Crystal & Space group & Theory & Bandwidth of hyperbolic dispersion [eV] \\
\hline
Mg2SnAu & P4/mmm & ML-r2SCAN meta-GGA & 0.000 \\
Co3Ta2Sn3 & P63/mcm & ML-r2SCAN meta-GGA & 0.000 \\
Ba4FeCoP4 & P4/mmm, No. 123 & ML-r2SCAN meta-GGA & 0.006 \\
PtZn2Ga6 & Immm, No. 71 & ML-r2SCAN meta-GGA & 0.000 \\